These calculated values have been blurred a little, so none is exact.

Approximate HSE06 predicts the association energy (energy released on pairing) for neutral pair from neutral constituents for the P(S)–Ta(Mo) complex in 2H-molybdenum disulfide to be about 0.09 eV.
In approximate HSE06, the association energy (energy released on pairing) for neutral pair from neutral constituents associated with the Cl(Te)–Cl(Te) complex in zinc-blende cadmium telluride (No. 216) (remark: the host may rearrange around Cl_Te–Cl_Te(0)) is 0.53 eV.
Approximate HSE06 association energy (energy released on pairing) for neutral pair from neutral constituents for Al on Y's site next to Ca on Y's site in cubic Y2O3 (Ia-3): about 1.3 eV.
In the case of the C(O)–Fe(Ga) complex in β-gallium oxide (No. 12), the association energy (energy released on pairing) for neutral pair from neutral constituents from approximate HSE06 is about -0.2 eV.
Approximate HSE06 association energy (energy released on pairing) for neutral pair from neutral constituents for the Sb(Ge)–Si(Ge) complex in tetragonal germanium dioxide: about -0.04 eV.
Going by approximate HSE06, the association energy (energy released on pairing) for neutral pair from neutral constituents for the Si(Sb)–Si(Sb) complex in gallium antimonide-I should be -0.1 eV.
Based on approximate HSE06, the association energy (energy released on pairing) for neutral pair from neutral constituents for the Al(In)–Mg(In) complex in cubic indium oxide is estimated at 0.26 eV.
Property: association energy (energy released on pairing) for neutral pair from neutral constituents; system: the Si(Hf)–V(Hf) complex in HZO (No. 7, atomically ordered alloy) (remark: the host may rearrange around Si_Hf–v_Hf(0); v_Hf(0) can rearrange into a lower defect; the host may rearrange around v_Hf(0); v_Hf can rearrange into a lower defect); approximate HSE06 value: 1.5 eV.
